Surrogate-model predictions for real and hypothetical materials (not first-principles results)

ML-r2SCAN+rVV10 with HSE06 band edges run on cubic AlAs(110) covered by hexagonal Ru(10-10) (remark: this method failed a lab check) finished: Schottky barrier height for electrons = 0.75 eV
ML-r2SCAN+rVV10 with HSE06 band edges run on rocksaline MgMoN2(10-12) covered by kagome CoSn(0001) (remark: this method failed a lab check) finished: Schottky barrier height for electrons = 1.17 eV
ML-r2SCAN+rVV10 with HSE06 band edges run on P4/mmm MnPt(110) on Cmcm Ta3N5(110) (remark: this method failed a lab check) finished: Schottky barrier height for electrons = 0.33 eV
ML-r2SCAN+rVV10 with HSE06 band edges run on Fm-3m Au(100) on Fd-3m Ag2MoO4(111) (remark: this method failed a lab check) finished: Schottky barrier height for electrons = 2.14 eV
ML-r2SCAN+rVV10 with HSE06 band edges run on rhombohedral RhF3(10-14) covered by NaTl-type LiGa(110) (remark: this method failed a lab check) finished: Schottky barrier height for electrons = 1.27 eV
ML-r2SCAN+rVV10 with HSE06 band edges run on orthorhombic Mg2SiO4(100) covered by hexagonal C(0001) (remark: this method failed a lab check) finished: Schottky barrier height for electrons = 4.88 eV
ML-r2SCAN+rVV10 with HSE06 band edges run on tetragonal Bi2O2Te(103) covered by orthorhombic YGe3(010) (remark: this method failed a lab check) finished: Schottky barrier height for electrons = -0.56 eV
ML-r2SCAN+rVV10 with HSE06 band edges run on Pm-3m LiTl(111) on Fm-3m Li2O(111), fit 2 (remark: this method failed a lab check) finished: Schottky barrier height for electrons = 3.43 eV
ML-r2SCAN+rVV10 with HSE06 band edges run on cubic CuCl(110) covered by hexagonal AlB2(10-12) (remark: this method failed a lab check) finished: Schottky barrier height for electrons = 1.39 eV
ML-r2SCAN+rVV10 with HSE06 band edges run on MgAl2Te4(0001) (R-3m) covered by hexagonal Zr(0001) (remark: this method failed a lab check) finished: Schottky barrier height for electrons = 0.14 eV
ML-r2SCAN+rVV10 with HSE06 band edges run on β-Lu2Si2O7(010) covered by tetragonal Ti5Te4(100) (remark: this method failed a lab check) finished: Schottky barrier height for electrons = 2.74 eV
ML-r2SCAN+rVV10 with HSE06 band edges run on R-3m PdCoO2(01-12) on Pnma CaH2(100) (remark: this method failed a lab check) finished: Schottky barrier height for electrons = 2.03 eV
ML-r2SCAN+rVV10 with HSE06 band edges run on X1-La2SiO5(010) covered by monoclinic Sr2Ru3O10(110), coincidence cell 2 (remark: this method failed a lab check) finished: Schottky barrier height for electrons = 4.27 eV
ML-r2SCAN+rVV10 with HSE06 band edges run on stannite Cu2CdGeTe4(001) covered by rhombohedral HgIn(01-12) (remark: this method failed a lab check) finished: Schottky barrier height for electrons = 0.05 eV
ML-r2SCAN+rVV10 with HSE06 band edges run on cubic ZnSe(100) covered by monoclinic Ta6S(001) (remark: this method failed a lab check) finished: Schottky barrier height for electrons = 1.13 eV
ML-r2SCAN+rVV10 with HSE06 band edges run on zircon-type HfSiO4(110) covered by tetragonal SrGa4(112) (remark: this method failed a lab check) finished: Schottky barrier height for electrons = 1.98 eV
ML-r2SCAN+rVV10 with HSE06 band edges run on P4/mbm Ta3B2(110) on Fdd2 TiP2S6(100) (remark: this method failed a lab check) finished: Schottky barrier height for electrons = 0.71 eV
ML-r2SCAN+rVV10 with HSE06 band edges run on cubic SrS(100) covered by tetragonal Pd4S(100) (remark: this method failed a lab check) finished: Schottky barrier height for electrons = 1.43 eV
ML-r2SCAN+rVV10 with HSE06 band edges run on chalcopyrite ZnSnSb2(100) covered by cubic LaPd3(111) (remark: this method failed a lab check) finished: Schottky barrier height for electrons = 0.35 eV
ML-r2SCAN+rVV10 with HSE06 band edges run on cubic BaF2(110) covered by fcc Pt(100) (remark: this method failed a lab check) finished: Schottky barrier height for electrons = 4.26 eV
ML-r2SCAN+rVV10 with HSE06 band edges run on monoclinic As2Se3(010) covered by orthorhombic Pt2Ge3(100) (remark: this method failed a lab check) finished: Schottky barrier height for electrons = 1.11 eV
ML-r2SCAN+rVV10 with HSE06 band edges run on trigonal Si3N4(10-10) covered by α2-Ti3Al(10-10) (remark: this method failed a lab check) finished: Schottky barrier height for electrons = 3.46 eV
ML-r2SCAN+rVV10 with HSE06 band edges run on zinc-blende AlSb(100) covered by marcasite-type CuSe2(101) (remark: this method failed a lab check) finished: Schottky barrier height for electrons = 1.20 eV
ML-r2SCAN+rVV10 with HSE06 band edges run on P4/mbm Hf3Si2(100) on Pnma Sr3GeO(010) (remark: this method failed a lab check) finished: Schottky barrier height for electrons = 0.62 eV
ML-r2SCAN+rVV10 with HSE06 band edges run on cubic BAs(110) covered by cubic TmAu(100) (remark: this method failed a lab check; 4f levels left out) finished: Schottky barrier height for electrons = 1.38 eV
ML-r2SCAN+rVV10 with HSE06 band edges run on cubic MgS(100) covered by tetragonal MoO2(100) (remark: this method failed a lab check) finished: Schottky barrier height for electrons = 3.20 eV
ML-r2SCAN+rVV10 with HSE06 band edges run on tetragonal GeO2(110) covered by cubic HfW2(110) (remark: this method failed a lab check) finished: Schottky barrier height for electrons = 0.14 eV
ML-r2SCAN+rVV10 with HSE06 band edges run on Fm-3m HfC(100) on R-3c InF3(01-12) (remark: this method failed a lab check) finished: Schottky barrier height for electrons = 0.55 eV
ML-r2SCAN+rVV10 with HSE06 band edges run on P-3m1 PtSe2(0001) on C2/c Nb2O5(100) (remark: this method failed a lab check) finished: Schottky barrier height for electrons = 0.50 eV
ML-r2SCAN+rVV10 with HSE06 band edges run on Im-3m Cs(111) on C2/m BiSe2(100) (remark: this method failed a lab check) finished: Schottky barrier height for electrons = 0.14 eV
ML-r2SCAN+rVV10 with HSE06 band edges run on Fm-3m TaC(100) on P42/m La2Pd2O5(100) (remark: this method failed a lab check) finished: Schottky barrier height for electrons = 0.62 eV
ML-r2SCAN+rVV10 with HSE06 band edges run on rhombohedral CaCN2(11-20) covered by fcc Au(111) (remark: this method failed a lab check) finished: Schottky barrier height for electrons = 3.40 eV